Machine-learning estimates for materials that may not exist

With ML-r2SCAN meta-GGA, we obtain for GaAl₂ [I4/mmm, #139] a bulk resistivity at room temperature of 4.8 μΩ·cm.

With ML-r2SCAN with HSE06 band edges, we obtain for the O vacancy in Ca(OH)₂ (calcium hydroxide) [C2/c, #15] (remark: further charges may be stable) an E(+/0) - E_VBM of 3.20 eV.